Crystal & Space group & Case & Functional & Remark & Result \\
\hline
MnPt$_4$ & P2/m & - & ML-r²SCAN & - & free-carrier plasma frequency 4.4 eV \\
ZrTaTiNb6Pb & Immm & - & ML-r²SCAN & - & free-carrier plasma frequency 3.6 eV \\
film of amorphous Ba$_2$Y$_2$O$_5$ on SiGe$_3$ & - & - & ML-r2SCAN with hybrid band edges & a learned potential made the glass; this method failed a lab check & electron tunneling barrier 1.8 eV \\
Au$_{31}$Bi$_{29}$O & Cm & (1 3 1) surface plane & ML-r2SCAN+rVV10 & - & surface energy σ 0.6 J m⁻² \\